A fitted model's guesses for materials that may not exist

At the ML-r²SCAN+rVV10 level, amorphous Al50Si34Zr16 oxynitride with 64% N (remark: a learned potential made the glass) shows a Young modulus of 187 GPa.
At the ML-r²SCAN+rVV10 level, amorphous SnGeGaScOx (Sn:Ge:Ga:Sc = 44:29:19:8) (remark: a learned potential made the glass) shows a Young modulus of 110 GPa.
At the ML-r²SCAN+rVV10 level, amorphous HfSiBLaOx (Hf:Si:B:La = 58:15:14:13) (remark: a learned potential made the glass) shows a Young modulus of 109 GPa.
According to ML-r²SCAN+rVV10, amorphous La-Ta-O-N (cation ratio La:Ta = 88:12, N/(N+O) = 0.06) (remark: a learned potential made the glass) has a Young modulus of 80 GPa.
At the ML-DFT (r2SCAN) level, amorphous Mo–B (42 at.% Mo and 58 at.% B) (remark: a learned potential made the glass; the modulus is about 15% above a fully relaxed glass's) shows a Young modulus of 284 GPa.
According to ML-DFT (r2SCAN), amorphous Zr53P29Nb18 (remark: a learned potential made the glass; the modulus is about 15% above a fully relaxed glass's) has a Young modulus of 136 GPa.
According to ML-r²SCAN+rVV10, amorphous Ge–Te–Se (22 at.% Ge, 50 at.% Te and 28 at.% Se) (remark: a learned potential made the glass) has a Young modulus of 17.3 GPa.
At the ML-DFT (r2SCAN) level, amorphous Co38Ni42B20 (remark: a learned potential made the glass; the modulus is about 15% above a fully relaxed glass's) shows a Young modulus of 151 GPa.
At the ML-r²SCAN+rVV10 level, amorphous B33Nb27Si24Al16 oxide (remark: a learned potential made the glass) shows a Young modulus of 54 GPa.
At the ML-r²SCAN+rVV10 level, amorphous Si84Ta16 oxide (remark: a learned potential made the glass) shows a Young modulus of 66 GPa.
According to ML-r²SCAN+rVV10, amorphous Sb–P–Te (15 at.% Sb, 7 at.% P and 78 at.% Te) (remark: a learned potential made the glass) has a Young modulus of 20.3 GPa.
According to ML-DFT (r2SCAN), amorphous Al–Sc (56 at.% Al and 44 at.% Sc) (remark: a learned potential made the glass; the modulus is about 15% above a fully relaxed glass's) has a Young modulus of 88 GPa.